Surrogate-model predictions

hexagonal Ho(10-10) on top of cubic TiRu(100) was studied in estimated r2SCAN+rVV10, where its work of separation W_sep equals 4.2 J m-2. Within estimated r2SCAN+rVV10, cubic Co2MnSi(110) on top of rhombohedral TiNb3O6(10-11) (remark: this method failed a lab check: work of separation) is found to have a work of separation W_sep of 1.4 J m-2. Cd(0001) on a zircon-structured ScPO4(100) substrate was studied in estimated r2SCAN+rVV10 (remark: this method failed a lab check: a work of adhesion's change between two substrates), where its work of separation W_sep equals 0.4 J m-2. Within estimated r2SCAN+rVV10, rhombohedral HgIn(01-12) on top of rhombohedral BaSiF6(11-20) (remark: this method failed a lab check: work of separation) is found to have a work of separation W_sep of 0.3 J m-2. Within estimated r2SCAN+rVV10, B2 TiTc(100) on top of cubic Si(100) (remark: this method failed a lab check: work of separation) is found to have a work of separation W_sep of 5.2 J m-2. tetragonal PdHg(101) on top of D03 Fe3Al(100) was studied in estimated r2SCAN+rVV10, where its work of separation W_sep equals 2.6 J m-2. Pt(111) on a B-terminated rhombohedral MoB2-structured MoB2(0001) substrate was studied in estimated r2SCAN+rVV10 (remark: this method has passed no lab check, and failed one on pairs that react), where its work of separation W_sep equals 3.5 J m-2. Within estimated r2SCAN+rVV10, rhombohedral Pt3Te4(0001) on top of orthorhombic W2C(101) is found to have a work of separation W_sep of 2.3 J m-2. tetragonal CdZnTe2(112) [zincblende (110)] on top of tetragonal InGaSb2(100) [zincblende (110)] was studied in estimated r2SCAN+rVV10, where its work of separation W_sep equals 1 J m-2. L12 CuAu3(100) on top of cubic Si(111) was studied in estimated r2SCAN+rVV10 (remark: this method failed a lab check: work of separation), where its work of separation W_sep equals 2.9 J m-2. tetragonal PaAs2(001) on top of tetragonal Ca2ZnN2(001) was studied in estimated r2SCAN+rVV10 (remark: this method failed a lab check: work of separation), where its work of separation W_sep equals 0.6 J m-2. P6422 TaSi2(0001) on P42/mnm TaO2(100) was studied in estimated r2SCAN+rVV10, where its work of separation W_sep equals 2.1 J m-2. Within estimated r2SCAN+rVV10, C15 YRh2(100) on top of hcp Os(10-11) is found to have a work of separation W_sep of 4.6 J m-2. Within estimated r2SCAN+rVV10, tetragonal TiAl(001) on top of monoclinic BiSe2(10-1) (remark: this method failed a lab check: work of separation) is found to have a work of separation W_sep of 3.8 J m-2. P-421c Pd4Se(001) on P63/mmc Er(0001) was studied in estimated r2SCAN+rVV10, where its work of separation W_sep equals 4.6 J m-2. Within estimated r2SCAN+rVV10, C2/m NbAs2(20-1) on Cmcm ZrSi2(010) is found to have a work of separation W_sep of 2.9 J m-2.